According to ML-r2SCAN+rVV10, amorphous Al64Si17K15Sr4 oxide (remark: a learned potential made the glass) has a Young modulus of 83 GPa.
At the ML-DFT (r2SCAN) level, Mg₈Sr₃O₁₁ (Cc) shows a high-frequency dielectric constant ε∞ (r2SCAN) of 3.06.
According to ML-DFT (r2SCAN), AgSn₂Te₄ (Fd3̄m) has a heat of formation of -0.18 eV atom⁻¹.
According to ML-hybrid DFT (HSE06), a V_{O} center in Ga₃Nb₇O₁₉ (P6₃/m) (remark: further charges may be stable) has a transition level ε(+1/0) measured from the VBM of 1.34 eV.
At the ML-RPBE level, the Ba₃Al₃N₅ (110) surface (P2₁3) shows a DFT (RPBE) adsorption energy for N* of 0.47 eV.
At the ML-DFT (r2SCAN) level, BaCo2Ga (Pmma) shows a plasma energy ħω_p of 3.22 eV.
At the ML-r2SCAN+rVV10 level, Ba₂HfS₄(001) on a BaZrO₃(100) substrate (remark: this method failed a lab check) shows a work of separation of 1.19 J m-2.
At the ML-DFT (r2SCAN) level, a neutral Al vacancy in HfAl3 (I4/mmm) (Al-rich) shows a formation energy of 2.14 eV.